Output of a DFT surrogate for materials that may not exist (not first-principles results)

crystal	symmetry	functional	remark	estimated minimum vertical gap between the valence and conduction bands [eV]
Ra2Cu(PO4)2	No. 12	ML-r²SCAN	-	2.00
Ni2InAsO6	No. 146	ML-r2SCAN+U	-	2.21
RbNbI4Br2	No. 1	ML-r2SCAN+rVV10	-	0.92
CuMnBO3	No. 1	ML-r2SCAN+U	-	1.38
NaNiRuF6	No. 1	ML-r2SCAN+U	-	1.11
CsGd2Ag3Te5	No. 63	ML-r2SCAN+rVV10	-	1.22
K4Dy3BiS8	No. 1	ML-HSEsol	4f levels left out	3.47
Y3ScMn3S2O7	P-1	ML-HSE	-	3.15
Fe4SiGeS5O5	No. 62	ML-GGA-PBEsol	-	0.53
Cd2TeAs	No. 14	ML-HSE	-	0.96
Ag2BrAlSe3S	No. 14	ML-HSE	-	1.84
NaTl3Ce2S6	No. 12	ML-HSE	-	1.57